Ag₃Zn₂Al₄ in C2/m was studied in ML-r2SCAN, where its Debye velocity equals 2.4 km s⁻¹.